Estimated by a model fitted to DFT

Fm-3m Al(100) on Fm-3m LiCl(100); estimated r2SCAN+rVV10 (remark: this method failed a lab check: work of separation); separation work 0.3 J/m2
Ti(0001) on YAlO3(001) (orthorhombic perovskite structure); estimated r2SCAN+rVV10 (remark: this method failed a lab check: a work of adhesion's change between two substrates); ideal work of separation (W<sub>sep</sub>) 2.6 J/m2
Cu(100) on TiH<sub>2</sub>(112); estimated r2SCAN+rVV10; separation work 2.3 J/m2
MoSi<sub>2</sub>(110) on Ru<sub>7</sub>B<sub>3</sub>(10-10); estimated r2SCAN+rVV10; separation work 4.9 J/m2
Ir<sub>2</sub>Si(001) on ScSb(100); estimated r2SCAN+rVV10; separation work 2.3 J/m2
Nb(100) on hexagonal CdS(11-20); estimated r2SCAN+rVV10 (remark: this method failed a lab check: work of separation); separation work 2.2 J/m2
BaNbO<sub>3</sub>(100) on α-W(110); estimated r2SCAN+rVV10; separation work 2.5 J/m2
interface between Ni(111) and Co2Si-type Ni<sub>2</sub>Si(100); estimated r2SCAN+rVV10 (remark: this method has passed no lab check, and failed one on pairs that react); ideal work of separation (W<sub>sep</sub>) 4 J/m2
Pb(110) on orthorhombic SrZrO<sub>3</sub>(001); estimated r2SCAN+rVV10 (remark: this method failed a lab check: work of separation); separation work 0.5 J/m2
Sb<sub>2</sub>Se<sub>3</sub>(100) on Ga<sub>2</sub>AsP(001) [zincblende (100)]; estimated r2SCAN+rVV10; separation work 0.4 J/m2
hexagonal Co(0001) on ZrSe<sub>3</sub>(001); estimated r2SCAN+rVV10 (remark: this method failed a lab check: work of separation); separation work 1.4 J/m2
Mg(0001) on CuAl<sub>2</sub>(110); estimated r2SCAN+rVV10; separation work 1.7 J/m2
Zr<sub>3</sub>AlN(001) on Sr<sub>2</sub>Nb<sub>5</sub>O<sub>9</sub>(001); estimated r2SCAN+rVV10; separation work 2.2 J/m2
Au(111) on LaRh(001); estimated r2SCAN+rVV10; separation work 2.6 J/m2
Y<sub>2</sub>Si<sub>2</sub>O<sub>7</sub>(010) on CuRhO<sub>2</sub>(10-14); estimated r2SCAN+rVV10; separation work 1.1 J/m2
Nb<sub>2</sub>Se<sub>3</sub>(10-1) on Ru<sub>5</sub>Si<sub>3</sub>(110); estimated r2SCAN+rVV10; separation work 1.7 J/m2